ML estimates for possibly hypothetical materials.

1. CaBiAl2 in P4/mmm: ML-r2SCAN meta-GGA electrical resistivity times electron MFP 12.7 ×10⁻¹⁶ Ω m²
2. CaCuSi in I4/m: ML-r2SCAN meta-GGA electrical resistivity times electron MFP 20.6 ×10⁻¹⁶ Ω m²
3. Ru4Ga3Sn in P4/mmm: ML-r2SCAN meta-GGA electrical resistivity times electron MFP 7.6 ×10⁻¹⁶ Ω m²
4. La₈Zr₁₂Zn₉Si₁₀C₉ in Pmmn: ML-r2SCAN meta-GGA electrical resistivity times electron MFP 42.3 ×10⁻¹⁶ Ω m²
5. Sr₁₀AlInCu₈ in P4/mmm: ML-r2SCAN meta-GGA electrical resistivity times electron MFP 16.8 ×10⁻¹⁶ Ω m²
6. Na₂NbSe₂ in R3m: ML-r2SCAN meta-GGA electrical resistivity times electron MFP 56.1 ×10⁻¹⁶ Ω m²
7. Ta₄Ti₅Ru in P4/mmm: ML-r2SCAN meta-GGA electrical resistivity times electron MFP 8.3 ×10⁻¹⁶ Ω m²
8. Pd₈ZnSb₂ in R3̄c: ML-r2SCAN meta-GGA electrical resistivity times electron MFP 15.9 ×10⁻¹⁶ Ω m²